Estimates for ideal, clean interfaces

hexagonal Hf(10-11) grown on trigonal Tm2O2S(01-11) | estimated r²SCAN+rVV10 (remark: this method failed a lab check: work of separation) | separation work: 2.6 J m-2
F-43m AlP(110) on P21/c Ca3WO6(001) | estimated r²SCAN+rVV10 | separation work: 1.7 J m-2
cubic LaSb(100) grown on orthorhombic Te2SO7(010) | estimated r²SCAN+rVV10 (remark: this method failed a lab check: work of separation) | separation work: 0.4 J m-2
P6/mmm NbAu2(10-11) on Pm-3m TiRu(100) | estimated r²SCAN+rVV10 | separation work: 3.8 J m-2
cubic Ba3SnO(110) grown on cubic LuMg(110) | estimated r²SCAN+rVV10 | separation work: 0.8 J m-2
TiSi2(111) (Fddd) grown on monoclinic Y2Si2O7(010) | estimated r²SCAN+rVV10 (remark: this method failed a lab check: work of separation) | separation work: 1.3 J m-2
I41/amd Sn(110) on R-3m LiPb(11-20) | estimated r²SCAN+rVV10 | separation work: 0.9 J m-2
monoclinic LaTaO4(100) grown on orthorhombic perovskite NdScO3(100) | estimated r²SCAN+rVV10 | separation work: 1.6 J m-2
rhombohedral BaSiF6(10-10) grown on cubic ScN(100) | estimated r²SCAN+rVV10 | separation work: 0.5 J m-2
trigonal MgCl2(0001) grown on SiC(100) (F-43m) | estimated r²SCAN+rVV10 | separation work: 0.2 J m-2
antifluorite Rh2P(100) grown on cubic Ir(110) | estimated r²SCAN+rVV10 | separation work: 5 J m-2
Fd-3m PrPt2(110) on Pnma YCrO3(100) | estimated r²SCAN+rVV10 (remark: this method failed a lab check: work of separation) | separation work: 2.5 J m-2
tetragonal SnO2(110) grown on PuBr3-type DyCl3(010) | estimated r²SCAN+rVV10 | separation work: 0.4 J m-2
orthorhombic AuSn4(010) grown on tetragonal WSi2(001) | estimated r²SCAN+rVV10 | separation work: 1.8 J m-2
B2 TbZn(110) grown on monoclinic LuNbO4(010) | estimated r²SCAN+rVV10 (remark: this method failed a lab check: work of separation) | separation work: 1.4 J m-2
P6/mmm TaB2(10-12) on Pm-3m TiIr3(100) | estimated r²SCAN+rVV10 | separation work: 5.3 J m-2
orthorhombic BiInO3(100) grown on cubic ZnSe(110) | estimated r²SCAN+rVV10 | separation work: 1 J m-2
monoclinic ScAl3N4(010) [wurtzite (11-20)] grown on palmierite-type Sr3V2O8(0001) | estimated r²SCAN+rVV10 | separation work: 1.2 J m-2
Ir(001)/Ta2O5(111) (B-type pentoxide structure) stack | estimated r²SCAN+rVV10 (remark: this method failed a lab check: a work of adhesion's change between two substrates) | ideal work of separation (W_sep): 1.4 J m-2
A15 Cr3Si(100) grown on B2 TbZn(100) | estimated r²SCAN+rVV10 | separation work: 3.6 J m-2
cubic Laves phase YPt2(111) grown on hexagonal TiB2(0001) | estimated r²SCAN+rVV10 | separation work: 5.6 J m-2
B2 LiTl(110) grown on antifluorite Ir2P(111) | estimated r²SCAN+rVV10 | separation work: 2.4 J m-2
face-centered cubic Au(110) grown on cubic LaRh2(110) | estimated r²SCAN+rVV10 | separation work: 3.1 J m-2
Pm-3m ScAl3(110) on P6/mmm VB2(10-11) | estimated r²SCAN+rVV10 | separation work: 2.9 J m-2
hexagonal Hf5Si3(10-10) grown on monoclinic La2Si2O7(011) | estimated r²SCAN+rVV10 (remark: this method failed a lab check: work of separation) | separation work: 1.7 J m-2
Im-3m V(100) on Fm-3m CaSe(100) | estimated r²SCAN+rVV10 (remark: this method failed a lab check: work of separation) | separation work: 1 J m-2
cubic ScPt3(100) grown on cubic MgPd(110) | estimated r²SCAN+rVV10 | separation work: 3.2 J m-2
P63/mmc WB2(10-12) on I4/mmm In(101) | estimated r²SCAN+rVV10 | separation work: 2.2 J m-2
hexagonal NbSe2(0001) grown on B2 SmRh(110) | estimated r²SCAN+rVV10 | separation work: 1.9 J m-2
cubic YIr2(110) grown on hexagonal MnBi(10-10) | estimated r²SCAN+rVV10 | separation work: 2.9 J m-2
NaCl-type ThP(100) grown on B2 TmTl(100) | estimated r²SCAN+rVV10 | separation work: 1.9 J m-2
hexagonal MoP(10-10) grown on body-centered cubic Na(110) | estimated r²SCAN+rVV10 | separation work: 1.7 J m-2